This document contains no calculations or measurements, only machine-learned estimates of what each named method would give. Some random noise has been added.

The relaxed work of separation (cost per unit area of detaching the film, with the impurity on the more favourable face) for Mo(110) on LaAlO3(10-10) with sulfur impurities at 7.9e14 cm⁻² where the two meet (remark: not checked against measurements), according to ML-estimated r2SCAN meta-GGA, is 0.27 J m⁻².
The ML-estimated HSE06 hybrid DFT functional places the binding energy (positive if they attract) (between neutral defects) for the (S_O–Li_Ga) defect complex in beta-Ga2O3 at 1.51 eV.
The ML-estimated HSE06 hybrid DFT prediction for the defect binding energy (pair and separate parts all uncharged, positive means bound) of a pair of adjacent defects in 1L MoSe2 comprising palladium at a site normally held by Mo and one niobium atom adsorbed on the sheet is about 4.66 eV.
The best-site segregation energy (interface minus semiconductor interior) obtained with ML-estimated r2SCAN meta-GGA for a single fluorine interstitial at the interface that SiGe(001) forms with CaGe (remark: an idealized interface) is -3.6 eV.
This section concerns the vacancy-centred Ga2BeV cluster in α-Ge, whose total binding energy (energy released on assembling the neutral cluster from isolated neutral defects) in ML-estimated HSE06 hybrid DFT is 2.0 eV.
This section concerns one silver atom adsorbed on the sheet directly beside a single cobalt adatom in 1L WS2, whose binding energy (cost of moving the two defects far apart, all species neutral) in ML-estimated HSE06 hybrid DFT is 1.2 eV.
The ML-estimated HSE06 hybrid DFT functional places the binding energy of the complex (neutral defects, > 0 is attractive) for aluminum at a substitutional site complexed with lanthanum at a substitutional site in Si at 1.51 eV.
Using ML-estimated HSE06 hybrid DFT, we find that the binding energy (positive if they attract) (between neutral defects) for the (N_Si–Br_Si) defect complex in silicon is 3.0 eV.
For a complex of a niobium interstitial defect and a hafnium interstitial defect in zinc blende gallium antimonide, the ML-estimated HSE06 hybrid DFT binding energy (positive if they attract) (between neutral defects) is about 0.90 eV.
If you need the segregation energy per atom (most stable interface position minus a position inside the semiconductor) for the Ta2AlC/Si(001) interface with one nitrogen atom in place of a host Si atom (remark: an idealized interface), ML-estimated r2SCAN meta-GGA gives -2.54 eV.
Based on ML-estimated HSE06 hybrid DFT, the association energy (positive means attraction) for neutral pair from neutral constituents for a vacant oxygen site complexed with an interstitial lithium atom in ZrSiO4 (No. 141) is estimated at 1.77 eV.
Based on ML-estimated HSE06 hybrid DFT, the binding energy (positive if they attract) (between neutral defects) for an O–Ag defect pair (O(i)–Ag(Ge)) in zinc-blende SiGe (ordered alloy structure) is estimated at 0.7 eV.
The predicted incremental binding energy (separate cluster and interstitial minus the combined complex, all neutral) for an extra chromium atom between lattice sites bound to the dopant-decorated vacancy Ga4V in Si-I, using ML-estimated HSE06 hybrid DFT, is 1.60 eV.
Note that the ML-estimated HSE06 hybrid DFT interstitial trapping energy (energy before capture minus energy after, neutral charge states throughout) for the complex formed when an extra fluorine atom between lattice sites joins the dopant-decorated vacancy SiV in diamond-cubic Ge is 2.9 eV.
